Task: estimate the ML-r2SCAN+rVV10 with HSE06 band edges result for monolayer GaS on CoSi2(111) (remark: this method failed a lab check).
Answer: Schottky barrier height for electrons 1.58 eV

Q: What does ML-r2SCAN+rVV10 with HSE06 band edges give for monolayer SnSe2 on NiSi2(110) (remark: this method failed a lab check)?
A: The Schottky barrier height for electrons is 0.12 eV.

Q: What does ML-r2SCAN+rVV10 with HSE06 band edges give for ZrNCl monolayer contacted by ZrSiTe (remark: this method failed a lab check)?
A: The Schottky barrier height for electrons is 0.34 eV.

Q: What does ML-r2SCAN+rVV10 with HSE06 band edges give for PbI2 monolayer contacted by Ag(111) (remark: this method failed a lab check)?
A: The Schottky barrier height for electrons is -0.25 eV.